| Formula | Space group | Theory | Incompressibility K [GPa] |
|---|---|---|---|
| TaPd5Au4 | P4/mmm | ML-DFT (r2SCAN) | 177 |
| AgNiO4 | P2_1/m, no. 11 | ML-r2SCAN+U | 109 |
| RaTiGeO5 | P2_1/c, no. 14 | ML-DFT (r2SCAN) | 97 |
| VRh2Si2 | I4/mmm, no. 139 | ML-DFT (r2SCAN) | 199 |
| MgCdS2 | Pmc21 | ML-r2SCAN+rVV10 | 61 |
| BeCdS2 | P1 | ML-r2SCAN+rVV10 | 72 |
| Ba3GaGe3 | Imm2, no. 44 | ML-DFT (r2SCAN) | 37 |
| Sr3Al2N4 | C2/c | ML-DFT (r2SCAN) | 101 |
| V2Ni5Pt5 | P4/nmm, no. 129 | ML-DFT (r2SCAN) | 239 |
| NaFeAs2O7 | P2_1, no. 4 | ML-r2SCAN+U | 61 |
| Sc3Cu4Si2 | R3 | ML-DFT (r2SCAN) | 113 |
| Ca3Ni7Ga2 | R-3m, no. 166 | ML-DFT (r2SCAN) | 106 |
| Mg3Rh4Ca | R-3m, no. 166 | ML-DFT (r2SCAN) | 109 |
| HfTi4Sb2Au2C3 | C2/m, no. 12 | ML-DFT (r2SCAN) | 136 |
| Ca2Sc2O5 | P4/mmm, no. 123 | ML-DFT (r2SCAN) | 122 |
| CaTlP | Pnma, no. 62 | ML-DFT (r2SCAN) | 38 |